Surrogate-model predictions

CuZn(110)/W₂C(101) (ζ-Fe2N structure) stack / ML-predicted r2SCAN+rVV10 (remark: this method has passed no lab check, and failed one on pairs that react) / W_sep 3 J/m²
cubic LaZn(111) with a hexagonal Ta₂AlC(0001) overlayer / ML-predicted r2SCAN+rVV10 / W_sep 3.2 J/m²
cubic Pd₃Sn(100) with a cubic Ir(100) overlayer / ML-predicted r2SCAN+rVV10 / W_sep 4.3 J/m²
hexagonal GaN(0001)B with a CaFe2O4-type SrIn₂O₄(100) overlayer / ML-predicted r2SCAN+rVV10 / W_sep 2.9 J/m²
hexagonal LiPd(0001) with an orthorhombic Zr₂Se(010) overlayer / ML-predicted r2SCAN+rVV10 / W_sep 3 J/m²
Fm-3m PtIn2(111) on P-3m1 Ni2In3(0001) / ML-predicted r2SCAN+rVV10 / W_sep 2.5 J/m²
AgMg(110)/WB(112) (α-MoB structure) stack / ML-predicted r2SCAN+rVV10 (remark: this method has passed no lab check, and failed one on pairs that react) / W_sep 2.5 J/m²
Mg(0001)/WO₂(111) (tugarinovite structure) stack / ML-predicted r2SCAN+rVV10 (remark: this method has passed no lab check, and failed one on pairs that react) / W_sep 1.5 J/m²
Cmcm ScGe(111) on Pnma Ru2Si(010) / ML-predicted r2SCAN+rVV10 / W_sep 3.2 J/m²
triclinic HfZrO₄(101) [baddeleyite (-101)] with a cubic TmAu(100) overlayer / ML-predicted r2SCAN+rVV10 (remark: this method failed a lab check: work of separation) / W_sep 2.3 J/m²
hexagonal TiB₂(0001) with a hexagonal Tc(0001) overlayer / ML-predicted r2SCAN+rVV10 / W_sep 5.8 J/m²
cubic Si(110) with a rhombohedral Ni₃Se₂(101̄1) overlayer / ML-predicted r2SCAN+rVV10 (remark: this method failed a lab check: work of separation) / W_sep 1.5 J/m²
Fm-3m LiI(111) on Pnma BaCu2Se2(101) / ML-predicted r2SCAN+rVV10 / W_sep 0.8 J/m²
hexagonal Ti(0001) with an AlB2-type YSi₂(101̄0) overlayer / ML-predicted r2SCAN+rVV10 / W_sep 3.8 J/m²
cubic NaCl(110) with a fcc Pt(111) overlayer / ML-predicted r2SCAN+rVV10 (remark: this method failed a lab check: work of separation) / W_sep 0.7 J/m²
I4/mmm NbGa3(112) on Fdd2 Y3Ge5(010) / ML-predicted r2SCAN+rVV10 / W_sep 1.9 J/m²
trigonal HfS₂(0001) with a cubic YMg(100) overlayer / ML-predicted r2SCAN+rVV10 (remark: this method failed a lab check: work of separation) / W_sep 2.1 J/m²
cubic YP(100) with an AlB2-type YSi₂(101̄0) overlayer / ML-predicted r2SCAN+rVV10 / W_sep 1 J/m²
cubic SrCl₂(111) with a delafossite PtCoO₂(0001) overlayer / ML-predicted r2SCAN+rVV10 (remark: this method failed a lab check: work of separation) / W_sep 1.4 J/m²
orthorhombic CaSO₄(100) with a fcc Rh(111) overlayer / ML-predicted r2SCAN+rVV10 (remark: this method failed a lab check: work of separation) / W_sep 0.6 J/m²
R-3 Ba2BiSbO6(10-14) on P-4m2 AlInAs2(100) [zincblende (110)] / ML-predicted r2SCAN+rVV10 / W_sep 1.6 J/m²
I4/mcm Zr2Ni(110) on P63/mmc Mo2GaC(0001) / ML-predicted r2SCAN+rVV10 / W_sep 4.8 J/m²
P-31m Li2ZrF6(10-10) on P-3c1 Mg4Ta2O9(0001) / ML-predicted r2SCAN+rVV10 / W_sep 0.9 J/m²
rhombohedral La₄Ti₃O₁₂(0001) with a tetragonal MoO₂(101) overlayer / ML-predicted r2SCAN+rVV10 (remark: this method failed a lab check: work of separation) / W_sep 1.3 J/m²